ML-DFT (r2SCAN) gives V2Co8Ru (P-1) an elastic constant (C11) of 328 GPa.
ML-r²SCAN+U and HSE06 predicts that Mn4Tl2AsPO14 (Cm, No. 8) has a largest clamped film e31f of 1.00 C/m².